Learned estimates of DFT results for real and hypothetical materials (not simulated directly):

Calculations on triclinic Bi₃Ga₂RaIO₈ [P1̄, No. 2] with ML-r2SCAN+rVV10 yield a hole eff. mass of 3.07 mₑ.
With ML-r2SCAN+U, we obtain for rhombohedral MoIrF₆ [R3̄, No. 148] a hole eff. mass of 6.1 mₑ.
Calculations on monoclinic ZnCs₄P₂ [C2, No. 5] with ML-r2SCAN+rVV10 yield a hole eff. mass of 2.04 mₑ.
With ML-r2SCAN, we obtain for Ta2W2O11 [R-3m] a hole eff. mass of 4.1 mₑ.
Calculations on monoclinic BiZnMgLaF₁₀ [P2₁/c, No. 14] with ML-r2SCAN yield a hole eff. mass of 5.3 mₑ.
Calculations on orthorhombic LuNaCs₂As₂ [Ibam, No. 72] with ML-r2SCAN+rVV10 yield a hole eff. mass of 1.03 mₑ.
Calculations on monoclinic O₇H₁₀Zn₂ [P2₁/c, No. 14] with ML-r2SCAN+rVV10 yield a hole eff. mass of 10.7 mₑ.
Calculations on tetragonal Lu₂Si₃O₃N₄ [P4̄2₁m, No. 113] with ML-r2SCAN yield a hole eff. mass of 1.90 mₑ.